compound & symmetry & system & functional & result \\
\hline
LiAgTiF6 & P321 & - & ML-r²SCAN with spin–orbit coupling & spin-splitting energy ΔE (VB) 1.7 meV \\
tetragonal CaLa$_{2}$Sc & P4/mmm & - & ML-r2SCAN & N(E$_{F}$) with SOC 1.1 per eV per atom \\
hexagonal Bi$_{2}$Sc$_{6}$Tc & P$\bar{6}$2m & - & ML-r2SCAN & Im ε$_{inter}$ at ħω = 1.5 eV 22 \\
tetragonal Al$_{2}$NiO$_{4}$ & P4$_{1}$22 & - & ML-r²SCAN+U & minimum lattice thermal conductivity 2.5 W/(m·K) \\
cubic AlGaGe & F$\bar{4}$3m & - & ML-r2SCAN & K/G 4.5 \\
rhombohedral CoF$_{6}$Zr & R$\bar{3}$ & 300 K & ML-r²SCAN+U & anharmonic phonon line width in % of frequency (heat-capacity-weighted average) 4.9 \\
orthorhombic Al$_{2}$P$_{4}$Sr$_{3}$ & Pnnm & - & ML-r²SCAN+rVV10 shifted to the HSE06 gap & long-wavelength limit of the optical refractive index n$_{∞}$ 2.7 \\
tetragonal CeIrGe3 & #107 & - & ML-r2SCAN & elastic stiffness C66 53 GPa \\
triclinic GeS$_{6}$SiSn & P$\bar{1}$ & 300 K & ML-r²SCAN+rVV10 & lattice thermal conductivity including grain-boundary scattering (100 nm grains) 1.3 W/(m·K) \\
monoclinic CdI$_{4}$K$_{2}$ & P2$_{1}$/m & - & ML-r²SCAN+rVV10 shifted to the HSE06 gap & 589 nm absorption coefficient due to k-conserving transitions 0 per μm \\
trigonal AgAs$_{2}$CeLi & P3m1 & - & ML-r2SCAN & m$_{e}$* along c 20 m_0 \\
monoclinic CsFO$_{3}$U & P2$_{1}$/m & 300 K & ML-r2SCAN & four-phonon percentage of the total scattering rate of heat-carrying phonons 20 \\
trigonal Ag$_{2}$BiO$_{4}$Sc & P$\bar{3}$m1 & - & ML-r²SCAN with spin–orbit coupling & α (VB spin splitting) 0.000 eV Å \\
monoclinic Se$_{3}$Zr$_{2}$ & C2/m & - & ML-r2SCAN & dip reflectance 20 % \\
rhombohedral BiS$_{8}$Tl$_{4}$Y$_{3}$ & R$\bar{3}$m & - & ML-r²SCAN with spin–orbit coupling & α (VB spin splitting) 0.000 eV Å \\
tetragonal LuO$_{4}$Ta & I4$_{1}$/amd & - & ML-HSE06 & magnetic moment 0.00 μB/atom \\